Values estimated by a neural network for materials that may not exist (not first-principles results).

crystal; symmetry; functional; remark; top optical phonon [cm⁻¹]
Fe₃Mn₂; P4₁32; ML-DFT (r2SCAN); without LO-TO splitting; 321
IrSc₂TeO₈; Cmmm; ML-DFT (r2SCAN); without LO-TO splitting; 773